Estimated by a model fitted to DFT

Within ML-predicted r2SCAN, Bi_C + V_C complex carrying total charge +1 in SiC (F-43m) (3C) is found to have a migration barrier of 6.83 eV. Within ML-estimated r2SCAN, the 0 state of Co_int in zinc-blende ZnSe is found to have a migration barrier of 0.39 eV. Within ML-predicted r2SCAN, Se(O) diffusing via V(O) in charge state 0 in Al2O3 (corundum) is found to have a hopping barrier for long-range diffusion of 4.78 eV. Interstitial Co with charge 0 in monoclinic ZrO2 was studied in ML-predicted r2SCAN, where its migration enthalpy equals 2.04 eV.